Machine-learning estimates, not calculations

[ML-estimated r2SCAN] YF3, As atom at an interstitial site in the +5 charge state, orthorhombic: hopping barrier for long-range diffusion = 2.22 eV